compound  symmetry  method  remark  result
amorphous Al0.65C0.28O0.07 (2.517 g/cc)  -  ML-r2SCAN+rVV10  a learned potential made the glass  E_form -0.25 eV per atom
amorphous AlGaBSiOxNy (Al:Ga:B:Si = 56:23:14:7, O:N = 69:31)  -  ML-r2SCAN+rVV10  a learned potential made the glass  Young modulus 151 GPa
monolayer Bi2Se3 on Ti(10-11)  -  ML-r2SCAN+rVV10  -  rigid work of separation 5.96 J/m^2
LaZn5(10-10) (P6/mmm) on SiC2N4(111) (Pn-3m)  -  ML-r2SCAN+rVV10 with HSE06 band edges  this method failed a lab check  n-type barrier height 2.28 eV
amorphous Y0.7Ti0.3O1.65 in contact with SiGe  -  ML-r2SCAN with hybrid band edges  a learned potential made the glass; this method failed a lab check  conduction-edge offset (Y0.7Ti0.3O1.65 minus SiGe) 1.65 eV
Al1 As3 La1 Rh6  P-6m2  ML-r²SCAN  -  Drude plasma frequency 2.90 eV
amorphous B0.45Si0.36P0.19O1.87  -  ML-r²SCAN  a learned potential made the glass  dielectric constant κ (static) 3.87
Fe3Al  P63/mmc  ML-r²SCAN  -  Drude plasma frequency 4.42 eV